Predictions of a model fitted to DFT for known or invented materials:

At the ML-r²SCAN+rVV10 level, amorphous La47Ta24Hf19Bi10 oxide (remark: a learned potential made the glass) shows a formation energy per atom (E$_{form}$) of -3.40 eV/atom.
At the ML-r²SCAN+rVV10 level, amorphous Ta-Hf-Al-O (cation ratio Ta:Hf:Al = 42:32:26) (remark: a learned potential made the glass) shows a formation energy per atom (E$_{form}$) of -3.29 eV/atom.